Estimated by a model fitted to DFT

At the ML-estimated r2SCAN+rVV10 level, TaB(010)/Zn₃Mo₂O₉(102̄) (remark: this method failed a lab check: work of separation) shows a work per unit area to separate the interface into two free surfaces of 2.7 J m⁻². At the ML-estimated r2SCAN+rVV10 level, NaTaO₃(001) (orthorhombic perovskite type) covered by Ca(111) (remark: this method failed a lab check: a work of adhesion's change between two substrates) shows a reversible work per unit area to separate the interface into two free surfaces of 1.61 J m⁻². At the ML-estimated r2SCAN+rVV10 level, Dy(0001)/BaMoO₄(101) (remark: this method failed a lab check: work of separation) shows a work per unit area to separate the interface into two free surfaces of 1.63 J m⁻². At the ML-estimated r2SCAN+rVV10 level, Ni₃Sn₄(201̄)/PtSb(101̄1) shows a work per unit area to separate the interface into two free surfaces of 2.35 J m⁻². According to ML-estimated r2SCAN+rVV10, I4/mmm Gd2BiO2(103) on Cmcm Hf3AlN(001) has a work per unit area to separate the interface into two free surfaces of 2.37 J m⁻². According to ML-estimated r2SCAN+rVV10, MoSi₂(101)/Ti(0001) has a work per unit area to separate the interface into two free surfaces of 4.54 J m⁻². At the ML-estimated r2SCAN+rVV10 level, Cmcm CrB(111) on Fm-3m ThN(111) shows a work per unit area to separate the interface into two free surfaces of 3.87 J m⁻². At the ML-estimated r2SCAN+rVV10 level, HoTl(100)/LaPd₃(100) shows a work per unit area to separate the interface into two free surfaces of 3.64 J m⁻². At the ML-estimated r2SCAN+rVV10 level, CuAu₃(100)/Ca₃WO₆(101̄) (remark: this method failed a lab check: work of separation) shows a work per unit area to separate the interface into two free surfaces of 1.24 J m⁻². At the ML-estimated r2SCAN+rVV10 level, SrPd₅(101̄0)/MoP(101̄1) shows a work per unit area to separate the interface into two free surfaces of 3.46 J m⁻². According to ML-estimated r2SCAN+rVV10, TaC(100)/β-W(100) has a work per unit area to separate the interface into two free surfaces of 4.04 J m⁻². According to ML-estimated r2SCAN+rVV10, Mg(0001)/PtIn₂(111) has a work per unit area to separate the interface into two free surfaces of 1.37 J m⁻². At the ML-estimated r2SCAN+rVV10 level, Pna21 CdP2(010) on P41212 SiO2(001) shows a work per unit area to separate the interface into two free surfaces of 1.85 J m⁻². According to ML-estimated r2SCAN+rVV10, Pm-3m HfRu(111) on P63/mmc Ti2AlN(0001) has a work per unit area to separate the interface into two free surfaces of 4.9 J m⁻². According to ML-estimated r2SCAN+rVV10, Sb(0001) on YB2(10−11) (aluminium diboride structure) (remark: this method has passed no lab check, and failed one on pairs that react) has a reversible work per unit area to separate the interface into two free surfaces of 1.2 J m⁻². At the ML-estimated r2SCAN+rVV10 level, YTaO₄(010) (M′-fergusonite type) covered by La(111) (remark: this method failed a lab check: a work of adhesion's change between two substrates) shows a reversible work per unit area to separate the interface into two free surfaces of 1.22 J m⁻².